Machine-learning estimates, not calculations

Task: estimate the surrogate r²SCAN+rVV10 result for hexagonal Ru (0001)/cubic HoTl (111).
Answer: separation work 3.12 J/m^2

Task: estimate the surrogate r²SCAN+rVV10 result for MAX-phase Ti$_2$GaN (10$\bar{1}$0)/orthorhombic CuTe (001).
Answer: separation work 0.78 J/m^2

Task: estimate the surrogate r²SCAN+rVV10 result for Fdd2 Y3Ge5(011) on P63/mmc Tc(10-10).
Answer: separation work 3.39 J/m^2

Q: What does surrogate r²SCAN+rVV10 give for NaCl-type NdS (100)/cubic Nb$_3$Ge (100)?
A: The separation work is 1.84 J/m^2.

Task: estimate the surrogate r²SCAN+rVV10 result for P-31c Ti6O(10-10) on I4/mcm W5Si3(100).
Answer: separation work 5.23 J/m^2

Q: What does surrogate r²SCAN+rVV10 give for hexagonal Ti (10$\bar{1}$0)/monoclinic MgWO$_4$ (010) (remark: this method failed a lab check: work of separation)?
A: The separation work is 2.81 J/m^2.

Task: estimate the surrogate r²SCAN+rVV10 result for Pm-3m ScAl3(111) on Pm-3m Pd3Sn(111).
Answer: separation work 3.33 J/m^2

Q: What does surrogate r²SCAN+rVV10 give for the Pt2Te3(0001)/K2PtCl6(111) interface (remark: this method failed a lab check: work of separation)?
A: The separation work is 0.3 J/m^2.

Q: What does surrogate r²SCAN+rVV10 give for WC-type MoP (10$\bar{1}$1)/tetragonal Co$_2$B (101)?
A: The separation work is 3.96 J/m^2.

Task: estimate the surrogate r²SCAN+rVV10 result for pyrochlore Bi$_2$Ir$_2$O$_7$ (110)/pyrochlore La$_2$Zr$_2$O$_7$ (110) (remark: this method failed a lab check: work of separation).
Answer: separation work 1.31 J/m^2

Task: estimate the surrogate r²SCAN+rVV10 result for the B-terminated MgB$_2$ (0001)–Nb (110) interface (remark: this method has passed no lab check, and failed one on pairs that react).
Answer: ideal work of separation (W$_{sep}$) 7.09 J/m^2

Q: What does surrogate r²SCAN+rVV10 give for rhombohedral CsICl$_2$ (01$\bar{1}$2)/tetragonal ZnGeP$_2$ (101)?
A: The separation work is 0.61 J/m^2.

Q: What does surrogate r²SCAN+rVV10 give for P63/mmc BaAgP(10-10) on F-43m InP(110)?
A: The separation work is 0.75 J/m^2.

Task: estimate the surrogate r²SCAN+rVV10 result for Pm-3m AuZn(100) on P-6m2 GaSe(0001) (remark: this method failed a lab check: work of separation).
Answer: separation work 0.54 J/m^2

Q: What does surrogate r²SCAN+rVV10 give for cubic ZrMo$_2$ (110)/hexagonal LaGa$_2$ (0001)?
A: The separation work is 3.68 J/m^2.

Task: estimate the surrogate r²SCAN+rVV10 result for face-centered cubic Ni (111)/cubic Pd$_{13}$Te$_3$ (100).
Answer: separation work 3.21 J/m^2

Q: What does surrogate r²SCAN+rVV10 give for tetragonal ZnGa$_2$S$_4$ (100)/orthorhombic GeAsSe (001)?
A: The separation work is 0.23 J/m^2.

Q: What does surrogate r²SCAN+rVV10 give for hexagonal WC (10$\bar{1}$0)/NaCl-type ThSe (100)?
A: The separation work is 3.42 J/m^2.

Task: estimate the surrogate r²SCAN+rVV10 result for palmierite-type Ba$_3$V$_2$O$_8$ (0001)/cubic Rb$_2$Te (111).
Answer: separation work 0.7 J/m^2

Task: estimate the surrogate r²SCAN+rVV10 result for rhombohedral NiS (02$\bar{2}$1)/trigonal MgBr$_2$ (0001) (remark: this method failed a lab check: work of separation).
Answer: separation work 0.22 J/m^2

Q: What does surrogate r²SCAN+rVV10 give for Pnma Ca2Si(001) on R-3c MgCO3(10-14)?
A: The separation work is 0.79 J/m^2.

Q: What does surrogate r²SCAN+rVV10 give for Pnma Sb2S3(100) on Fddd RuAl2(001)?
A: The separation work is 1.19 J/m^2.

Task: estimate the surrogate r²SCAN+rVV10 result for orthorhombic IrSi (101)/rhombohedral Y$_2$C (10$\bar{1}$4).
Answer: separation work 2.81 J/m^2

Q: What does surrogate r²SCAN+rVV10 give for P63/mmc LaSeF(0001) on P21/c NdPO4(001)?
A: The separation work is 0.94 J/m^2.